Estimates, from a fitted model

For each compound: ML-estimated bulk modulus [gigapascals]; ML-estimated tensile modulus [GPa]; ML-estimated ΔH_f [eV/at.]
FeHoSn (Pnma): 87, 110, -0.47
NaGa5O8: 117, 120, -2.2
Rb2Re: 9.8, 10, 0.32
CrFO: 126, 180, -2.7
Sr2YMg2.85Cd0.15Se6.85: 49.2, 70, -1.8
Cu3O7Sr2Y: 118, 170, -2.2
Cl3Ge2H6In3O10: 46.2, 62, -1.5
Au2Li4N4Zn: 75, 110, -0.26